Surrogate-model predictions

{"formula": "zinc-blende GaAs", "sg": "F-43m", "case": "Hf on Ga's site next to Sc on Ga's site", "xc": "ML-predicted HSE06", "binding energy (neutral defects, positive = bound) [eV]": 0.04}
{"formula": "α-Al2O3", "sg": "R-3c", "case": "Re on Al's site next to Sn on Al's site", "xc": "estimated HSE06", "binding energy ((Re_Al-Sn_Al)[2-] from Re_Al[-] + Sn_Al[-], positive = bound) [eV]": 0.41}
{"formula": "4H-SiC", "sg": "P63mc", "case": "nearest-neighbor Ti_Si–Ag_Si pair", "xc": "ML-HSE06", "binding energy ((Ag_Si-Ti_Si)[-] from Ag_Si[-] + Ti_Si[0], positive = bound) [eV]": 0.29}
{"formula": "monoclinic HfO2", "sg": "P21/c", "case": "nearest-neighbor O_i–Cu_Hf pair", "xc": "ML-estimated HSE06", "remark": "shallow levels aren't counted", "transition level ε(0/-) measured down from the CBM [eV]": 4.31}
{"formula": "wurtzite AlN", "sg": "P63mc", "case": "nearest-neighbor Fe_Al–Ca_Al pair", "xc": "ML-HSE06", "binding energy ((Ca_Al-Fe_Al)[+] from Ca_Al[+] + Fe_Al[0], positive = bound) [eV]": 0.44}
{"formula": "SiO2", "sg": "P3221", "case": "Ag_i diffusion, α-quartz, +2 charge state", "xc": "surrogate r2SCAN", "migration barrier [eV]": 0.2}
{"formula": "β-Ga2O3", "sg": "C2/m", "case": "Ta on Ga's site next to Ti on Ga's site", "xc": "ML-estimated HSE06", "binding energy ((Ta_Ga-Ti_Ga)[2+] from Ta_Ga[+] + Ti_Ga[+], positive = bound) [eV]": -0.11}
{"formula": "zircon-type HfSiO4", "case": "nearest-neighbor V_O–Mn_Si pair", "xc": "ML-predicted HSE06", "remark": "shallow levels aren't counted", "transition level ε(+/0) measured down from the CBM [eV]": 4.08}